Machine-learning estimates, not calculations

{"compound": "monoclinic HZO", "space_group": "#7", "system": "Ta–W defect pair (Ta_Hf–W_Hf), ordered alloy", "method": "surrogate HSE06", "remark": "shallow levels aren't counted", "donor level (+/0) above Ev [eV]": 4.56}
{"compound": "argutite (germanium dioxide)", "system": "Mn–Li defect pair (Mn_Ge–Liᵢ)", "method": "ML-predicted HSE06", "remark": "shallow levels aren't counted", "donor level (+/0) above Ev [eV]": 1.94}